Surrogate-model predictions

{"formula": "R3m KNO3(11-20)/Pna21 ZnGeN2(100) stack", "xc": "surrogate r2SCAN+rVV10", "work of separation W_sep [J m⁻²]": 0.64}
{"formula": "Pmn21 AgCu2PS4(010)/R-3m CaCN2(11-20) stack", "xc": "surrogate r2SCAN+rVV10", "work of separation W_sep [J m⁻²]": 0.49}
{"formula": "P42/mnm GeO2(100)/P2/c ScTaO4(110) stack", "xc": "surrogate r2SCAN+rVV10", "work of separation W_sep [J m⁻²]": 1.51}
{"formula": "Pnma LaRhO3(001)/R-3m SrCN2(01-12) stack", "xc": "surrogate r2SCAN+rVV10", "work of separation W_sep [J m⁻²]": 1.53}
{"formula": "Fm-3m Ir(100)/P-3m1 Sm2O2S(01-11) stack", "xc": "surrogate r2SCAN+rVV10", "remark": "this method failed a lab check: work of separation", "work of separation W_sep [J m⁻²]": 1.91}
{"formula": "Pt(111) on a ζ-Fe2N-type Mo2C(111) substrate", "xc": "surrogate r2SCAN+rVV10", "remark": "this method has passed no lab check, and failed one on pairs that react", "work of separation W_sep [J m⁻²]": 4.02}
{"formula": "Mg(0001) on a Si3N4(0001) (β-silicon nitride type) substrate", "xc": "surrogate r2SCAN+rVV10", "remark": "this method failed its lab check", "work of separation W_sep [J m⁻²]": 1.86}
{"formula": "F-43m TiNiSn(110)/Fd-3m Gd2Sn2O7(110) stack", "xc": "surrogate r2SCAN+rVV10", "work of separation W_sep [J m⁻²]": 1.69}
{"formula": "I4/mmm Ba3In2O6(001)/I-42d CuInTe2(001) stack", "xc": "surrogate r2SCAN+rVV10", "work of separation W_sep [J m⁻²]": 0.79}
{"formula": "Ga(010) on a wolframite-type ZnWO4(010) substrate", "xc": "surrogate r2SCAN+rVV10", "remark": "this method failed a lab check: a work of adhesion's change between two substrates", "work of separation W_sep [J m⁻²]": 0.54}
{"formula": "P4/nmm TaMoN(001)/Ima2 Ba2In2O5(100) stack", "xc": "surrogate r2SCAN+rVV10", "remark": "this method failed a lab check: work of separation", "work of separation W_sep [J m⁻²]": 2.2}
{"formula": "P4mm BaTiO3(100)/I4/mmm KrF2(112) stack", "xc": "surrogate r2SCAN+rVV10", "work of separation W_sep [J m⁻²]": 1.01}
{"formula": "Ta(110) on a molybdenum disilicide-type MoSi2(101) substrate", "xc": "surrogate r2SCAN+rVV10", "remark": "this method has passed no lab check, and failed one on pairs that react", "work of separation W_sep [J m⁻²]": 4.37}
{"formula": "Fd-3m LaNi2(111)/Pnnm RuSb2(110) stack", "xc": "surrogate r2SCAN+rVV10", "remark": "this method failed a lab check: work of separation", "work of separation W_sep [J m⁻²]": 2.29}
{"formula": "Y(0001) on a TaN-terminated ε-Fe2N-type Ta2N(10−11) substrate", "xc": "surrogate r2SCAN+rVV10", "remark": "this method has passed no lab check, and failed one on pairs that react", "work of separation W_sep [J m⁻²]": 3.1}
{"formula": "P-6m2 WC(11-20) on Pm-3m ZrIr3(110)", "xc": "surrogate r2SCAN+rVV10", "work of separation W_sep [J m⁻²]": 5.37}
{"formula": "P-3m1 La2O3(0001)/P-31m SrSb2O6(10-11) stack", "xc": "surrogate r2SCAN+rVV10", "work of separation W_sep [J m⁻²]": 1.53}
{"formula": "Fdd2 Ba3P4(010) on Fm-3m BaO(100)", "xc": "surrogate r2SCAN+rVV10", "work of separation W_sep [J m⁻²]": 0.49}
{"formula": "Fm-3m CaSe(100)/R-3m KNdS2(10-11) stack", "xc": "surrogate r2SCAN+rVV10", "work of separation W_sep [J m⁻²]": 0.36}
{"formula": "F-43m BeSe(110)/Pmc21 AlGaN2(100) [wurtzite (11-20)] stack", "xc": "surrogate r2SCAN+rVV10", "work of separation W_sep [J m⁻²]": 0.75}
{"formula": "Cmce CoGe2(110)/C2/m Nb6C5(11-1) stack", "xc": "surrogate r2SCAN+rVV10", "work of separation W_sep [J m⁻²]": 3.54}
{"formula": "Pm-3m YPd3(111)/P63/mmc Lu(0001) stack", "xc": "surrogate r2SCAN+rVV10", "work of separation W_sep [J m⁻²]": 3.46}
{"formula": "P4/mmm NbIr(101)/P-3m1 CaCd2Sb2(01-11) stack", "xc": "surrogate r2SCAN+rVV10", "remark": "this method failed a lab check: work of separation", "work of separation W_sep [J m⁻²]": 1.84}
{"formula": "I41/amd YSi2(001)/P63/mmc Pt2B(0001) stack", "xc": "surrogate r2SCAN+rVV10", "work of separation W_sep [J m⁻²]": 3.41}